Estimated by a model fitted to DFT

With ML-predicted r²SCAN+rVV10, we obtain for Fm-3m NbC(100) on Pm-3m TbHg(111) a work of separation of 2.22 J/m².